At the ML-r2SCAN+rVV10 level, amorphous Si27P15Al42In16 (remark: a learned potential made the glass) shows a volumetric mass density of 4.10 g/cm³. According to ML-r2SCAN, amorphous Fe70Zr17Ti8Co5 (remark: a learned potential made the glass) has a volumetric mass density of 7.27 g/cm³. According to ML-r2SCAN+rVV10, non-crystalline (ZnO)0.781(MgO)0.15(In2O3)0.07 (remark: a learned potential made the glass) has a volumetric mass density of 5.43 g/cm³. According to ML-r2SCAN+rVV10, amorphous Zr75Mg25 oxide (remark: a learned potential made the glass) has a volumetric mass density of 5.06 g/cm³.